Estimated by a model fitted to DFT

monoclinic HfO2, Y at a site normally held by Hf and Hf at an interstitial site on neighbouring sites by ML-predicted HSE06 => complex binding energy for total charge -2 0.12 eV
3C-SiC (space group F-43m), N on the Si sublattice with Br substituting for C as its nearest neighbour by ML-estimated HSE06 => pair binding energy at total charge +2 1.62 eV
theta-Al2O3, Ca_Al substitution next to a Hf_Al substitution by ML-estimated HSE06 => binding energy (positive if they attract) (Fermi level at mid-gap) 0.64 eV
wurtzite GaN, single N interstitial and C on the N sublattice side by side by estimated HSE06 => complex binding energy with E_F at the conduction band's bottom -0.2 eV